Estimated by a model fitted to DFT

Im-3m Nb(100) on Fddd BaAu2P4(001); estimated r2SCAN+rVV10 (remark: this method failed a lab check: work of separation); ideal work of separation (W$_{sep}$): 4.49 J/m^2
Ibam V6Si5(010) on Cmmm Nb5B6(010); estimated r2SCAN+rVV10; ideal work of separation (W$_{sep}$): 4.2 J/m^2
Fm-3m Rb2PbCl6(110) on R-3c GaF3(10-14); estimated r2SCAN+rVV10; ideal work of separation (W$_{sep}$): 0.49 J/m^2
tetragonal HfSiS(001) grown on tetragonal LiOH(001); estimated r2SCAN+rVV10 (remark: this method failed a lab check: work of separation); ideal work of separation (W$_{sep}$): 0.25 J/m^2
orthorhombic VB(010) grown on orthorhombic Sr$_2$In$_2$O$_5$(100); estimated r2SCAN+rVV10 (remark: this method failed a lab check: work of separation); ideal work of separation (W$_{sep}$): 2.97 J/m^2
I41/amd YPO4(100) on Pnma SrY2O4(100); estimated r2SCAN+rVV10; ideal work of separation (W$_{sep}$): 1.02 J/m^2
tetragonal FeNi(001) grown on SiO$_2$(001) [I$\bar{4}$2d]; estimated r2SCAN+rVV10 (remark: this method failed a lab check: work of separation); ideal work of separation (W$_{sep}$): 2.31 J/m^2
rhombohedral CaCN$_2$(01$\bar{1}$2) grown on orthorhombic SnWO$_4$(010); estimated r2SCAN+rVV10; ideal work of separation (W$_{sep}$): 0.29 J/m^2